These calculated values have been blurred a little, so none is exact

{"formula": "zinc-blende GaP", "sg": "F-43m", "case": "Mg on Ga's site next to Zn on Ga's site", "xc": "approximate HSE06", "E_bind (Fermi level in the middle of the gap, positive = bound) [eV]": -0.37}
{"formula": "elemental silicon (Si)", "case": "F interstitial next to the C interstitial (F_i–C_i)", "xc": "approximate HSE06", "E_bind (Fermi level in the middle of the gap, positive = bound) [eV]": 1.48}
{"formula": "4H-carborundum", "case": "C-on-Si antisite defect next to Al on the Si site (CSi–AlSi)", "xc": "approximate HSE06", "E_bind (neutral defects, positive = bound) [eV]": 0.33}
{"formula": "α-aluminium oxide", "sg": "No. 167", "case": "Al monovacancy next to C on the Al site (VAl–CAl)", "xc": "approximate HSE06", "remark": "C_Al–v_Al(-4) may not be converged; v_Al can rearrange into a lower defect", "E_bind ((C_Al-V_Al)^4- from C_Al^1- + V_Al^3-, positive = bound) [eV]": -0.04}